Machine-learning estimates, not calculations

Formula  System  Method  Complex binding energy for total charge -1 [eV]
α-Al2O3  single Ni interstitial as a nearest neighbour of Ge substituting for Al  surrogate HSE06  0.96